# Learned estimates of DFT results for known or invented materials (not calculations)

P2Cl4 in P21/c by ML-G0W0 with spin-orbit coupling => estimated energy gap 4.30 eV
MnTi(TeSe4)3 in R3c by ML-HSE06 => estimated energy gap 0.19 eV
tetragonal YAgTiO4 in P4/nmm by ML-DD-RSH-CAM with spin-orbit coupling => estimated energy gap 3.95 eV
monoclinic AgGa5S8 in C2 by ML-HSE06 => estimated energy gap 2.10 eV
triclinic NpP2IO8 in P-1 by ML-HSE06 => estimated energy gap 1.68 eV
monoclinic Li4NiSn4O12 in Pc by ML-HSE06 => estimated energy gap 2.41 eV
triclinic MgZrAgPPb4 in P1 by ML-HSE06 => estimated energy gap 0.00 eV
Ra3WO6 in Fm-3m by ML-HSE06 with spin-orbit coupling => estimated energy gap 3.82 eV
rhombohedral Ba4YBi2TaO12 in R3 by ML-HSE06 => estimated energy gap 2.15 eV
triclinic Ru3Sn(PO4)6 in P1 by ML-HSE06 => estimated energy gap 1.20 eV
BaSrAgAu in Amm2 by ML-HSE06 => estimated energy gap 0.00 eV
triclinic K6FeH8 in P1 by ML-HSE06 => estimated energy gap 2.96 eV